# Approximate values from a learned model for materials that may not exist

[ML-r2SCAN meta-GGA] NaHSO4 [P21/c]: highest longitudinal phonon frequency at gamma = 3227 cm-1
[ML-r2SCAN meta-GGA] ordered Hg0.5Zn0.5Se [I-42d]: highest longitudinal phonon frequency at gamma = 224 cm-1
[ML-r2SCAN+U] CrCo2PdI6F5 [P-1]: highest longitudinal phonon frequency at gamma = 503 cm-1
[ML-r2SCAN meta-GGA] CdSiAsP [I212121]: highest longitudinal phonon frequency at gamma = 474 cm-1
[ML-r2SCAN meta-GGA] Ca2Nd6Mg2SO12 [Imma]: highest longitudinal phonon frequency at gamma = 643 cm-1
[ML-r2SCAN+rVV10] C6H12Li2O12S2 [P-1]: highest longitudinal phonon frequency at gamma = 3557 cm-1
[ML-r2SCAN meta-GGA] Na2LiAs3Pb3O12 [P-1]: highest longitudinal phonon frequency at gamma = 896 cm-1
[ML-r2SCAN+U] PdMnF4 [Cmc2_1]: highest longitudinal phonon frequency at gamma = 537 cm-1
[ML-r2SCAN meta-GGA] CsBC2F8 [Cm]: highest longitudinal phonon frequency at gamma = 1487 cm-1
[ML-r2SCAN+rVV10] Cs3GaAs2 [C2/c]: highest longitudinal phonon frequency at gamma = 288 cm-1
[ML-r2SCAN meta-GGA] NdSc3(BO3)4 [C2/c]: highest longitudinal phonon frequency at gamma = 1445 cm-1
[ML-r2SCAN meta-GGA] CsBiF6 [R-3]: highest longitudinal phonon frequency at gamma = 587 cm-1
[ML-r2SCAN+rVV10] Rb6IBr5 [C2/m]: highest longitudinal phonon frequency at gamma = 136 cm-1
[ML-r2SCAN meta-GGA] Y2ZrTe5 [Pnma]: highest longitudinal phonon frequency at gamma = 208 cm-1
[ML-r2SCAN meta-GGA] AgRhF6 [P312]: highest longitudinal phonon frequency at gamma = 621 cm-1
[ML-r2SCAN meta-GGA] Cu2CdSiS4 [I-42m]: highest longitudinal phonon frequency at gamma = 529 cm-1
[ML-r2SCAN+U+rVV10] Mn3Ag2F8 [C2/m]: highest longitudinal phonon frequency at gamma = 446 cm-1
[ML-r2SCAN meta-GGA] Cs2BeGaF7 [Fddd]: highest longitudinal phonon frequency at gamma = 864 cm-1
[ML-r2SCAN meta-GGA] ordered Mg0.5Zn0.5Te0.5S0.5 [I4/m]: highest longitudinal phonon frequency at gamma = 381 cm-1
[ML-r2SCAN+rVV10] SnP2S6 [R3]: highest longitudinal phonon frequency at gamma = 599 cm-1
[ML-r2SCAN meta-GGA] CaTiO3 [P2_1/m]: highest longitudinal phonon frequency at gamma = 919 cm-1
[ML-r2SCAN meta-GGA] BaAgF4 [I4/mcm]: highest longitudinal phonon frequency at gamma = 477 cm-1
[ML-r2SCAN meta-GGA] NaAlTe2 [I-42d]: highest longitudinal phonon frequency at gamma = 337 cm-1
[ML-r2SCAN meta-GGA] ZnGeAsN [I2_12_12_1]: highest longitudinal phonon frequency at gamma = 641 cm-1
[ML-r2SCAN meta-GGA] Yb7PrHf4N8O8 [Pbam]: highest longitudinal phonon frequency at gamma = 747 cm-1
[ML-r2SCAN meta-GGA] Ca3BiO3Cl3 [Pnma]: highest longitudinal phonon frequency at gamma = 630 cm-1
[ML-r2SCAN meta-GGA] Ba2LaNbO6 [R-3]: highest longitudinal phonon frequency at gamma = 735 cm-1
[ML-r2SCAN+U] Y3Cr4InO12 [P-4m2]: highest longitudinal phonon frequency at gamma = 711 cm-1
[ML-r2SCAN+rVV10] TlBr [Cmcm]: highest longitudinal phonon frequency at gamma = 134 cm-1
[ML-r2SCAN meta-GGA] Y3AgSiSe7 [P6_3]: highest longitudinal phonon frequency at gamma = 454 cm-1
[ML-r2SCAN meta-GGA] Ca3Ge4P6 [P2_1/m]: highest longitudinal phonon frequency at gamma = 394 cm-1
[ML-r2SCAN+U] GdSc3(BO3)4 [R32]: highest longitudinal phonon frequency at gamma = 1408 cm-1